{"formula": "InP0.6875Sb0.3125/In0.8125Al0.1875As0.6875Sb0.3125 heterojunction (substrate: InAs(001))", "xc": "ML-HSE06+SOC", "remark": "this method failed a lab check", "barrier height for electrons going from the first layer to the second layer [eV]": -0.06}
{"formula": "CdSiNP", "sg": "I212121, #24", "case": "neutral Cd vacancy (V_Cd), Cd-rich", "xc": "ML-r²SCAN", "ΔEf [eV]": 2.43}
{"formula": "Ag", "case": "V in dilute solid solution", "xc": "ML-r²SCAN", "enthalpy of solution from the pure element [eV]": 1.01}
{"formula": "film of ZrNi3 on F-terminated diamond(001)", "xc": "ML-r²SCAN", "interfacial energy [J m-2]": -2.06}
{"formula": "MnAu4Al5(0001) surface", "sg": "R-3m, #166", "xc": "ML-r²SCAN", "E_vac − EF [eV]": 4.34}
{"formula": "BaLa5Sb2Rh", "sg": "Cmcm, #63", "xc": "ML-r²SCAN", "orientation-averaged linear expansion coefficient α(300 K) [ppm/K]": 12.6}
{"formula": "Hf3V–a-HfO2 interface", "xc": "ML-r²SCAN", "remark": "a learned potential made the glass", "work of separation with slabs frozen at the interface geometry [J m-2]": 4.06}
{"formula": "NaZnScN2", "sg": "P3m1, #156", "xc": "ML-HSE06", "estimated bandgap [eV]": 2.20}